A fitted model's guesses for possibly hypothetical materials (not simulated directly):

compound  space group  system  method  remark  result
Mg2VPd8  C2/m  -  ML-PBEsol  -  intrinsic resistivity at 300 K 39.5 micro-ohm cm
YBeAsS6O19  #81  Y vacancy  ML-r2SCAN with HSE06 band edges  further charges may be stable  (-/0) defect level above the top of the valence band 1.45 eV
Rb2CuV6F21  #5  -  ML-HSE06  -  high-frequency dielectric constant 2.70
KNb0.75Sb0.25O3/KTa0.75Nb0.25O3 on Ca0.5Pb0.5Zr0.75Ti0.25O3(001)  -  -  an ML model of a dielectric-dependent hybrid+SOC  this method failed a lab check  valence band lineup (KNb0.75Sb0.25O3 measured from KTa0.75Nb0.25O3) -0.08 eV